A fitted model's guesses for real and hypothetical materials

| crystal | space group | method | remark | result |
|---|---|---|---|---|
| monoclinic SnTi₂O₆ | C2/m, no. 12 | ML-hybrid DFT (HSE06) | without LO-TO splitting | highest optical phonon frequency at Γ 799 cm-1 |
| niobium(110)/MgAl₂Se₄(0001) | - | ML-r²SCAN+rVV10 | this method failed a lab check | W_sep 0.91 J m-2 |
| Cu₃Au(111) in contact with Hf-terminated strontium hafnate (010) | - | ML-r²SCAN+rVV10 | this method failed a lab check | W_sep 1.14 J m-2 |
| tetragonal Cu₄FeIn₃Te₈ | P-4, no. 81 | ML-DFT (r2SCAN) | - | ΔHf -0.27 eV atom⁻¹ |